Pd5AlSi in P4/mmm, no. 123 was studied in ML-r²SCAN, where its reflectivity (633 nm) equals 62 %.

Within ML-r²SCAN, HfTi2Mg9 in P4/mmm, no. 123 is found to have a reflectivity (633 nm) of 59 %.

Within ML-r²SCAN, La3Cr2Cu10Sn in Pbam is found to have a reflectivity (633 nm) of 59 %.

MnTiTe2 in Pnma, no. 62 was studied in ML-r2SCAN+rVV10, where its reflectivity (633 nm) equals 37 %.

LaHfZn in P4/nmm, no. 129 was studied in ML-r²SCAN, where its reflectivity (633 nm) equals 59 %.

Within ML-r²SCAN, Ge4Co in I4/m is found to have a reflectivity (633 nm) of 59 %.

Within ML-r²SCAN, V3W5Cu2 in P4/nmm is found to have a reflectivity (633 nm) of 59 %.

Within ML-r²SCAN, BaCa2Bi2O7 in I4/mmm, no. 139 is found to have a reflectivity (633 nm) of 5 %.

Within ML-r²SCAN, CaLa2K3 in P4/mmm is found to have a reflectivity (633 nm) of 66 %.

La2Pd6B in P-3m1, no. 164 was studied in ML-r²SCAN, where its reflectivity (633 nm) equals 48 %.

MoRuRhGa in Pmmm, no. 47 was studied in ML-r²SCAN, where its reflectivity (633 nm) equals 61 %.

TaCo2RuB in P4/mmm, no. 123 was studied in ML-r²SCAN, where its reflectivity (633 nm) equals 52 %.